Calculated results with some random noise added

Within approximate HSE06, the C_O-Ti_Hf complex in o-HfO2 (Pca21) is found to have a -2/-3 charge-state transition energy above the VBM of 5.13 eV.